Formula; Symmetry; System; Method; Remark; Result
Rb3K3ZnF8; R-3m; interstitial Zn, in the growth that favours it most; ML-r²SCAN with HSE06 band edges; further charges may be stable; midgap formation energy 0.81 eV
ThZr5Ge2O16; P-42m, tetragonal; H interstitial (H_{i}); an ML model of the study of a defect (r²SCAN, against HSE06's band edges); further charges may be stable; defect formation energy E_f (E_F at midgap, most favorable chemical potentials) 0.88 eV
Rb2Tl12W2O25; C2/c; Tl vacancy, in the growth that favours it most; ML-r²SCAN with HSE06 band edges; further charges may be stable; midgap formation energy 3.20 eV
Al2GeO4F2; Pnma, orthorhombic; substitutional N impurity at the O site (NO), in the growth limit that most favours this defect; ML-r²SCAN with HSE06 band edges; further charges may be stable; midgap formation energy 2.90 eV
Cu2In2Se3S; C2, monoclinic; H interstitial (H_{i}), in the growth limit that most favours this defect; ML-r²SCAN with HSE06 band edges; further charges may be stable; midgap formation energy 1.37 eV
CdTe; P6_3mc, hexagonal; F interstitial (F_{i}); an ML model of the study of a defect (r²SCAN, against HSE06's band edges); further charges may be stable; defect formation energy E_f (E_F at midgap, most favorable chemical potentials) 0.73 eV
Ag6SiO4(SO4); I4_1/amd, tetragonal; substitutional Fe impurity at the Si site (FeSi); an ML model of the study of a defect (r²SCAN, against HSE06's band edges); further charges may be stable; defect formation energy E_f (E_F at midgap, most favorable chemical potentials) 1.22 eV
BaAgSb; P6_3/mmc, hexagonal; substitutional C impurity at the Sb site (CSb), in the growth limit that most favours this defect; ML-r²SCAN+rVV10 with HSE06 band edges; further charges may be stable; midgap formation energy 3.54 eV
NaPaO3; R-3, rhombohedral; substitutional P impurity at the O site (PO), in the growth limit that most favours this defect; ML-r²SCAN with HSE06 band edges; further charges may be stable; midgap formation energy 3.35 eV
SiO2; P4_2/mnm, tetragonal; Br interstitial (Br_{i}); an ML model of the study of a defect (r²SCAN, against HSE06's band edges, with one trapped carrier's self-interaction removed); further charges may be stable; defect formation energy E_f (E_F at midgap, most favorable chemical potentials) 8.67 eV
HfGe53; F-43m, cubic; substitutional Al impurity at the Ge site (AlGe); an ML model of the study of a defect (r²SCAN, against HSE06's band edges); further charges may be stable; defect formation energy E_f (E_F at midgap, most favorable chemical potentials) 0.08 eV
MoSeCl; F-43m, cubic; F interstitial (F_{i}); an ML model of the study of a defect (r²SCAN+rVV10, against HSE06's band edges); further charges may be stable; defect formation energy E_f (E_F at midgap, most favorable chemical potentials) 1.79 eV